* Li8N2Te [I41md], S on N's site, in the growth that favours it most: ML-r2SCAN with HSE06 band edges (remark: further charges may be stable) formation energy with Fermi level in mid gap 0.9 eV
* trigonal TiS2(0001)/cubic GaN(111)A heterostructure: ML-r2SCAN+rVV10 with HSE06 band edges valence offset (film less substrate) 2.4 eV
* Ga(010) deposited on β-YF3-structured YF3(001): ML-r2SCAN+rVV10 with HSE06 band edges electron barrier 4.2 eV
* tetragonal NbP(103) on a rhombohedral CrGeTe3(0001) substrate: ML-r2SCAN+rVV10 (remark: this method failed a lab check) work of separation 0.4 J/m²
* La8LuGa5Y2O24 [#2]: ML-DFT-r2SCAN static dielectric constant 27
* spinel Ti3N4: ML-DFT-r2SCAN electronic permittivity 13
* Cr2MnO4 [#95], hydrogen in an interstitial position (H_i): ML-r2SCAN with HSE06 band edges (remark: further charges may be stable) transition level above valence band (+1/0) 2.2 eV
* amorphous Al57Y27Si8Sr8 oxide: ML-DFT-r2SCAN (remark: a learned potential made the glass) formation energy -3.3 eV/atom